Estimates, from a fitted model

For each compound: ML-estimated elastic constant C11 [GPa]; ML-estimated heat of formation [eV/atom]; ML-estimated volume per atom [Å³]
Fe0.971Pt0.029 217 0.01 12.01
Be1.5Cd0.5SiO4 278 -2.9 9.64
rubidium strontium fluoride 87 -3.7 20.1
S3Si 31.0 -0.63 23.9
Cs2AlPdI9 15.1 -0.9 44.0
N0.9O0.1 11.7 0.58 14.22
Eu2Ge2C 117 -0.58 21.7
La4GaAs5 127 -1.4 26.5
KBaCl3 44.4 -2.7 32.8
EuCo0.8Ni1.2P2 199 -0.9 15.47
V0.07Nb0.93 (Im-3m) 242 -0.03 17.82
Mn3.6Sn0.4 143 -0.04 13.73
LaCu 65 -0.15 24.4
CoPt0.2Cu0.8 241 0.01 11.87
La3Pd4 93 -0.9 23.1
CrNi2.4Rh5.6 329 -0.05 13.01